Machine-learning estimates, not calculations

At the ML-estimated r2SCAN+rVV10 level, LaTaO4(100) [P21/c] deposited on ZnSnO3(11-20) [R3c] shows a work of separation of 1.4 J m-2.

According to ML-estimated r2SCAN+rVV10, Fm-3m HgPo(110) on P4/nmm LaCuOSe(100) (remark: this method failed a lab check: work of separation) has a work of separation of 0.86 J m-2.

According to ML-estimated r2SCAN+rVV10, Cmcm ScSi(001) on I4/mmm NbGa3(001) has a work of separation of 2.48 J m-2.

According to ML-estimated r2SCAN+rVV10, Sb(0001) [R-3m] deposited on Re(0001) [P63/mmc] has a work of separation of 1.82 J m-2.